LaZrSO3F5 (C2) was studied in ML-DFT-HSE06, where its estimated energy gap equals 6.02 eV.